Please note that all values here are machine-learned estimates of the indicated method's results, not actual calculations or measurements. Some random noise has been added.

In this work, the complex binding energy (sum of the two neutral formation energies minus that of the neutral pair) for one B atom in place of a host Zr atom in the first coordination shell of Cl occupying one O site in monoclinic ZrO2 at the ML-estimated HSE06 level is about 5.0 eV.
If ML-estimated HSE06 is used for a complex of one Br atom in place of a host S atom and substitutional Ba on the W site at nearest-neighbour separation in bulk 2H-WS2, the resulting complex binding energy (sum of the two neutral formation energies minus that of the neutral pair) is about 1.9 eV.
For the Se_Te substitutional defect and one H atom in place of a host Te atom in adjacent positions in the CdTe (F-43m) lattice, we find the ML-estimated HSE06 neutral binding energy (referenced to the two isolated neutral defects, positive if pairing is favoured) to be -0.05 eV.
With ML-estimated HSE06, the binding energy (energy released when two neutral defects form a neutral pair) for the F_O substitutional defect with the Si-on-O substitution as its nearest neighbour in Ga2O3 is 0.3 eV.
Question: For one Mn atom in an interstitial position with a single Zr interstitial as its nearest neighbour in HfSiO4 (I41/amd), what is the pairing energy (isolated neutral defects minus neutral pair, positive if bound) in ML-estimated HSE06? Answer: about 0.7 eV.
The defect binding energy (pair and separate parts all uncharged, positive means bound) for substitutional Se on the As site immediately neighbouring Si on the Al sublattice in zinc-blende AlAs, according to ML-estimated HSE06, is 0.1 eV.
Note that the ML-estimated HSE06 pair binding strength (energy by which the neutral pair lies below its separate neutral constituents) for a single W interstitial with S at a site normally held by O as its nearest neighbour in litharge-type SnO is -0.19 eV.
The ML-estimated HSE06 value of the binding energy (separated minus paired, all defects neutral) for a defect pair in ZnO (P63mc) with the Zn vacancy next to Sb occupying one O site is about 4.0 eV.
Here the pair binding energy (energy of the isolated neutral defects minus that of the neutral pair) for rutile SnO2 containing an interstitial W atom and Ge occupying one Sn site as nearest neighbours is given by ML-estimated HSE06 as about 1.4 eV.
What does ML-estimated HSE06 give for the defect-pair binding energy of Na at an interstitial site paired with substitutional Zn on the Zr site at nearest-neighbour distance in ZrO2 (remark: all defects neutral)? 4.90 eV.
System: the first-neighbour pair formed by Cu at a site normally held by C and one Ge atom in place of a host C atom in diamond; functional: ML-estimated HSE06; neutral-pair binding energy: about 0.59 eV.
The neutral-state binding energy for the Co-on-Mo substitution and one Bi atom in place of a host Mo atom in adjacent positions in the monolayer MoS2 lattice, according to ML-estimated HSE06, is about 1.2 eV.
